Estimates for ideal, clean interfaces

ML-r²SCAN+rVV10 predicts that a film of orthorhombic SrSn(010) on hexagonal AuSn(0001) has a work of separation per unit area of 1.88 J/m².
ML-r²SCAN+rVV10 gives P63/mmc Nb2AlC(10-10) on Fm-3m NaCl(110) (remark: this method failed a lab check: work of separation) a work of separation per unit area of 0.49 J/m².
ML-r²SCAN+rVV10 gives a film of cubic KTaO3(110) on cubic Ba2MgWO6(100) a work of separation per unit area of 1.17 J/m².
ML-r²SCAN+rVV10 predicts that P63/mmc Mg(10-10) on P21/c LaVO4(010) (remark: this method failed a lab check: work of separation) has a work of separation per unit area of 0.75 J/m².
ML-r²SCAN+rVV10 gives a film of cubic LaZn(111) on monoclinic ZnV2O6(10-1) (remark: this method failed a lab check: work of separation) a work of separation per unit area of 3.22 J/m².
ML-r²SCAN+rVV10 gives P63mc MoN(10-10) on Im-3m Na(110) a work of separation per unit area of 1.31 J/m².
ML-r²SCAN+rVV10 predicts that a film of tetragonal MnPd(110) on cubic CdS(111)A (remark: this method failed a lab check: work of separation) has a work of separation per unit area of 1.36 J/m².
ML-r²SCAN+rVV10 gives a film of 413 MAX phase AlTi4N3(0001) on CrB-type NiB(110) a work of separation per unit area of 4.94 J/m².
ML-r²SCAN+rVV10 predicts that a film of cubic BaF2(111) on orthorhombic SrH2(001) has a work of separation per unit area of 0.54 J/m².
ML-r²SCAN+rVV10 gives Pnma Ru2Si(010) on P2/c GdTaO4(001) (remark: this method failed a lab check: work of separation) a work of separation per unit area of 1.32 J/m².
ML-r²SCAN+rVV10 predicts that Na(110) on CaMoO4(112) (scheelite structure) (remark: this method failed a lab check: a work of adhesion's change between two substrates) has an interface separation energy of 0.71 J/m².
ML-r²SCAN+rVV10 predicts that a film of cubic TbHg(111) on cubic LaSn3(111) has a work of separation per unit area of 1.82 J/m².
ML-r²SCAN+rVV10 predicts that Zr(0001) on top of N-terminated Ta2N(0001) (remark: this method has passed no lab check, and failed one on pairs that react) has an interface separation energy of 4.64 J/m².
ML-r²SCAN+rVV10 predicts that a film of δ-NbN(100) on B2 YAg(110) has a work of separation per unit area of 2.13 J/m².
ML-r²SCAN+rVV10 predicts that a film of tetragonal Ba3SiO5(001) on tetragonal HfO2(001) has a work of separation per unit area of 1.38 J/m².
ML-r²SCAN+rVV10 gives R-3m RbSmO2(0001) on Pmn21 Cu2ZnSiS4(010) a work of separation per unit area of 0.28 J/m².